P6 Sc1 Ta5 (C2/m, #12) | ML-DFT-r2SCAN | plasma frequency: 4.3 eV
La8InNi2Ge2 (P321) | ML-DFT-r2SCAN | plasma frequency: 1.5 eV
VZnAgRu (P4/nmm) | ML-DFT-r2SCAN | plasma frequency: 3.7 eV
Ga3 Mo1 Zr1 (P6/mmm, #191) | ML-DFT-r2SCAN | plasma frequency: 3.6 eV
Hf2 Mg1 Ni1 (P4mm, #99) | ML-DFT-r2SCAN | plasma frequency: 4.1 eV
Au4 Mg3 Pt4 Ta1 Ti5 (Pm, #6) | ML-DFT-r2SCAN | plasma frequency: 2.3 eV
Ba1 Ga2 Ir2 (P4/nmm, #129) | ML-DFT-r2SCAN | plasma frequency: 3.4 eV
Ir1 Ru4 Ti5 (P4/mmm, #123) | ML-DFT-r2SCAN | plasma frequency: 3.8 eV
Ag2 Mg2 Zn3 (C2/m, #12) | ML-DFT-r2SCAN | plasma frequency: 7.1 eV
La4AsTe2S (P2/m) | ML-r2SCAN+rVV10 | plasma frequency: 3.0 eV
Fe6 La12 Sb1 (Im-3, #204) | ML-DFT-r2SCAN | plasma frequency: 1.8 eV
Al3 In5 Mn3 Nb3 Rh1 (I-4m2, #119) | ML-DFT-r2SCAN | plasma frequency: 2.3 eV
MgZr4PdC2 (P-6m2) | ML-DFT-r2SCAN | plasma frequency: 3.0 eV
Ni3 S3 Ta1 (R-3, #148) | ML-DFT-r2SCAN | plasma frequency: 1.9 eV
Au2 Dy3 Ga3 Ti2 (Fm-3m, #225) | ML-DFT-r2SCAN | plasma frequency: 1.5 eV
Al3 Au22 Ca3 Ge4 Sb6 (Pmmm, #47) | ML-DFT-r2SCAN | plasma frequency: 3.9 eV
Fe2 Mo1 Ni6 Re1 Si4 (P-43m, #215) | ML-DFT-r2SCAN | plasma frequency: 2.2 eV
Y4Zr5Sc6Co4Ni6 (Fm-3m) | ML-DFT-r2SCAN | plasma frequency: 1.6 eV
Cu1 Mg2 Pd6 (P2/m, #10) | ML-DFT-r2SCAN | plasma frequency: 4.6 eV
Au1 Ge1 Nd1 (P63/mcm, #193) | ML-DFT-r2SCAN | plasma frequency: 2.6 eV
Al1 Cu5 La10 Rh1 Zn4 (P-3m1, #164) | ML-DFT-r2SCAN | plasma frequency: 2.8 eV
Al11 Cr1 Er1 Mn2 Sr1 (Ima2, #46) | ML-DFT-r2SCAN | plasma frequency: 2.3 eV
Bi4 Co1 In1 Mn3 (P-4m2, #115) | ML-DFT-r2SCAN | plasma frequency: 3.6 eV
Ca2 Cu1 Ge4 Zn3 (P-4m2, #115) | ML-DFT-r2SCAN | plasma frequency: 4.9 eV
Ga1 Mn1 V4 (C2/m, #12) | ML-DFT-r2SCAN | plasma frequency: 2.5 eV
Bi1 Co9 Ni1 Pt1 (I4/mmm, #139) | ML-DFT-r2SCAN | plasma frequency: 4.6 eV
Mg2Ir3Sn (Cmmm) | ML-DFT-r2SCAN | plasma frequency: 5.7 eV
Ru3 Sc2 Sn1 (P-3m1, #164) | ML-DFT-r2SCAN | plasma frequency: 4.4 eV
Cr1 Pt3 Y3 (Cmcm, #63) | ML-DFT-r2SCAN | plasma frequency: 2.4 eV
La4Ir2F (Fd-3m) | ML-DFT-r2SCAN | plasma frequency: 1.8 eV
Cu4 Ir1 Zr1 (F-43m, #216) | ML-DFT-r2SCAN | plasma frequency: 3.7 eV
MgTiIrCu (F-43m) | ML-DFT-r2SCAN | plasma frequency: 4.3 eV